Machine-learning estimates, not calculations

With surrogate r²SCAN+rVV10, we obtain for Cmcm Fe3Al2Si4(010) on Cmc21 Sr2Nb2O7(010) (remark: this method failed a lab check: work of separation) an interfacial work of separation of 1.3 J/m². Calculations on Na(100) grown on NaH(100) with surrogate r²SCAN+rVV10 (remark: this method failed a lab check: work of separation) yield an interfacial work of separation of 0.22 J/m². Calculations on ZrRh3(111) grown on Hf(10-11) with surrogate r²SCAN+rVV10 yield an interfacial work of separation of 4.91 J/m². With surrogate r²SCAN+rVV10, we obtain for Au(001) on a GaPO4(01−12) substrate (remark: this method failed a lab check: a work of adhesion's change between two substrates) an interfacial work of separation of 0.63 J/m². With surrogate r²SCAN+rVV10, we obtain for P63/mmc Ta2GaC(0001) on Fm-3m Li2O(111) (remark: this method failed a lab check: work of separation) an interfacial work of separation of 2.07 J/m². Calculations on Zn(0001) grown on ε-GaSe(0001) with surrogate r²SCAN+rVV10 (remark: this method failed a lab check: work of separation) yield an interfacial work of separation of 0.4 J/m². With surrogate r²SCAN+rVV10, we obtain for Ni(111) on an Al2SiO5(001) substrate (remark: this method failed a lab check: a work of adhesion's change between two substrates) an interfacial work of separation of 1.08 J/m². With surrogate r²SCAN+rVV10, we obtain for YB2(10-11) grown on YPt3(111) an interfacial work of separation of 3.02 J/m².